Estimates, from a fitted model

Table. ML-estimated H_V [HV].
K<sub>1.95</sub>Rb<sub>0.05</sub>O: 100
Pt<sub>0.29</sub>Rh<sub>0.71</sub>: 100
CuHgPS<sub>3</sub>: 220
Ti<sub>0.55</sub>Nb<sub>0.45</sub>C (Fm-3m): 3300
Ge0.77Sn0.23: 508
AlMnBr<sub>2</sub>: 150
Bi<sub>2.92</sub>In<sub>0.02</sub>Te<sub>1.01</sub>Se<sub>1.73</sub>S<sub>0.32</sub>: 100
Cs<sub>2</sub>Al<sub>3</sub>SiP<sub>5</sub>: 460